Output of a DFT surrogate for real and hypothetical materials:

With ML-r²SCAN+rVV10, we obtain for NaAuTe in P63/mmc a colour CIELAB (L*) of 61.1.